Predictions of a model fitted to DFT for known or invented materials (not calculations).

* Np₈Ge₄Se₃ (space group #12): ML-r2SCAN plasma frequency 1.59 eV
* Dy₆Pt₂O (102̄) (space group #14): ML-r2SCAN surface energy 1.14 J/m²